Machine-learning estimates for known or invented materials

- monoclinic BaSr2Si3Ge3O15 [P2_1/c, monoclinic]: ML-r2SCAN meta-GGA hydrostatic bulk modulus 70 GPa
- tetragonal BaFeCoC2 [I-4m2, tetragonal]: ML-r2SCAN meta-GGA elastic constant (C33) 195 GPa